Surrogate-model predictions for real and hypothetical materials (not first-principles results).

ML-DFT (r2SCAN) gives orthorhombic WVNb6 (Amm2, No. 38) a K_0 of 178 GPa. ML-DFT (r2SCAN) predicts that Ti3V4Mo2 (C2/m) has a K_0 of 146 GPa.